# Machine-learning estimates for materials that may not exist

1. amorphous ZrSiOx (Zr:Si = 57:43): ML-r2SCAN+rVV10 (remark: a learned potential made the glass) elastic modulus 98 GPa